Formula  Symmetry  Theory  DOS at the Fermi level [per eV per atom]
Y4SiZn3  P4/mmm  ML-r²SCAN  0.72